Estimated by a model fitted to DFT

{"compound": "diamond-cubic C", "system": "C-vacancy-assisted migration of C-site S, singly positive", "method": "ML-estimated r2SCAN", "migration barrier [eV]": 7.56}
{"compound": "bixbyite Sc2O3", "system": "O-vacancy-assisted migration of O-site S, doubly positive", "method": "surrogate r2SCAN", "migration barrier [eV]": 1.9}
{"compound": "orthorhombic Si2N2O", "system": "migration of the W interstitial, singly positive", "method": "ML-r2SCAN", "migration barrier [eV]": 0.92}
{"compound": "cuprite Cu2O", "system": "migration of the Ti interstitial, triply positive", "method": "surrogate r2SCAN", "migration barrier [eV]": 0.65}
{"compound": "garnet Al5Y3O12", "system": "migration of the Ru interstitial, singly positive", "method": "ML-estimated r2SCAN", "migration barrier [eV]": 0.97}
{"compound": "zinc-blende InP", "system": "migration of the Y interstitial, triply positive", "method": "surrogate r2SCAN", "migration barrier [eV]": 1.65}
{"compound": "fcc Al", "system": "migration of the O interstitial", "method": "ML-estimated r2SCAN", "migration barrier [eV]": 1.05}
{"compound": "4H-SiC", "system": "C-vacancy-assisted migration of C-site Sn, singly negative", "method": "surrogate r2SCAN", "migration barrier [eV]": 4.98}
{"compound": "fluorite-type CaF2", "system": "migration of the vanadium interstitial, singly positive", "method": "ML-r2SCAN", "migration barrier [eV]": 1.57}
{"compound": "θ-Al2O3", "system": "migration of the F interstitial, singly positive", "method": "ML-predicted r2SCAN", "migration barrier [eV]": 1.36}
{"compound": "wurtzite ZnO", "system": "migration of the In interstitial, triply positive", "method": "ML-estimated r2SCAN", "migration barrier [eV]": 1.13}
{"compound": "rock-salt MgO", "system": "Mg-vacancy-assisted migration of Mg-site Ni, net charge 0", "method": "ML-estimated r2SCAN", "migration barrier [eV]": 2.53}
{"compound": "tetragonal SnO", "system": "migration of the vanadium interstitial, net charge +5", "method": "ML-predicted r2SCAN", "migration barrier [eV]": 1.21}
{"compound": "zinc-blende BAs", "system": "migration of the Ge interstitial, doubly positive", "method": "ML-HSE06", "migration barrier [eV]": 1.86}
{"compound": "diamond-cubic Ge", "system": "Ge-vacancy-assisted migration of Ge-site Sr, net charge -4", "method": "estimated r2SCAN", "migration barrier [eV]": 2.25}
{"compound": "tetragonal ZrO2", "system": "migration of the Ru interstitial, net charge 0", "method": "surrogate r2SCAN", "migration barrier [eV]": 2.01}
{"compound": "rhombohedral YOF", "system": "migration of the Si interstitial, net charge 0", "method": "ML-r2SCAN", "migration barrier [eV]": 1.35}
{"compound": "zinc-blende GaSb", "system": "Ga-vacancy-assisted migration of Ga-site Ca, net charge -4", "method": "ML-predicted HSE06", "migration barrier [eV]": 2.19}
{"compound": "SiGe", "space_group": "F-43m", "system": "La migration by the interstitial mechanism, ordered zinc-blende, charge +3", "method": "surrogate r2SCAN", "migration barrier [eV]": 1.75}
{"compound": "polar orthorhombic HfO2", "system": "O-vacancy-assisted migration of O-site C, doubly positive", "method": "ML-r2SCAN", "migration barrier [eV]": 1.38}
{"compound": "bixbyite Y2O3", "system": "migration of the Hf interstitial, doubly positive", "method": "ML-estimated r2SCAN", "migration barrier [eV]": 2.15}
{"compound": "InGaAs2", "space_group": "P-4m2", "system": "F migration by the vacancy mechanism, ordered zinc-blende, on As's site, paired with a vacancy of As, charge +1", "method": "estimated r2SCAN", "migration barrier [eV]": 2.35}
{"compound": "bulk 2H-WSe2", "system": "migration of the H interstitial, singly negative", "method": "ML-predicted r2SCAN", "migration barrier [eV]": 0.97}
{"compound": "bulk 2H-WS2", "system": "migration of the F interstitial, singly positive", "method": "ML-estimated r2SCAN", "migration barrier [eV]": 1.35}